Machine-learning estimates, not calculations

formula, functional, remark, W_sep [J m-2]
Fm-3m Pb(100) on Fm-3m SrSe(100), estimated r2SCAN+rVV10, this method failed a lab check: work of separation, 0.43
tetragonal BaHBr(001) with a cubic LiI(110) overlayer, estimated r2SCAN+rVV10, -, 0.23
monoclinic ZrS3(001) with a hexagonal WC(10-10) overlayer, estimated r2SCAN+rVV10, this method failed a lab check: work of separation, 0.41
monoclinic ScAl3N4(010) [wurtzite (11-20)] with a cubic PaIr3(111) overlayer, estimated r2SCAN+rVV10, this method failed a lab check: work of separation, 2.51
P42/nmc HfO2(100) on I4/mmm BaO2(001), estimated r2SCAN+rVV10, -, 0.77
tetragonal YSi2(001) with a cubic Ta3Al2C(110) overlayer, estimated r2SCAN+rVV10, -, 3.28
hexagonal SrPd5(0001) with a hexagonal ZrNi3(0001) overlayer, estimated r2SCAN+rVV10, -, 4.24
Pm-3m SrMg(110) on R-3m CdCN2(01-12), estimated r2SCAN+rVV10, this method failed a lab check: work of separation, 1.18